Rough figures, taken from calculations and perturbed at random.

For monolayer GaSe on Rh(111), the approximate r2SCAN+rVV10 work of separation without relaxation is about 1.2 J/m^2.
Our approximate PBE0 estimate of the (0/2-) charge transition level above the VBM for the B_Be–Li_Be center in wurtzite beryllium oxide is 8.28 eV.
For reference, the approximate HSE06 hybrid DFT E(solute at interface) − E(solute in bulk In0.5Ga0.5As) for Zn_Ga or Zn_In at the In0.5Ga0.5As/InP(001) interface (impurity sheet density 1.43×10¹⁴ cm⁻²) is about -0.01 eV.
Within approximate r2SCAN meta-GGA, the segregation energy per point defect for a Σ3(111) grain boundary in Ir with Cl for its roomy atom, in a 2-fold cell comes to -2.28 eV.
For an YRh2 (100)/Cu2ZnGeS4 (001) Schottky contact (remark: this method failed a lab check: a barrier's change between two metals on one substrate), we find the approximate r2SCAN+rVV10 with HSE06 band edges electron injection barrier to be about 1.3 eV.
Approximate HSE06 hybrid DFT puts the pair binding energy for neutral pair from neutral constituents (positive if bound) for S on As's site next to Si on As's site in zinc-blende GaAs (F-43m) at 2.04 eV.
With approximate HSE06 hybrid DFT, the pair binding energy for E_F at midgap (positive if bound) for Be on Ga's site next to In on Ga's site in beta-Ga2O3 (C2/m) is about -0.16 eV.
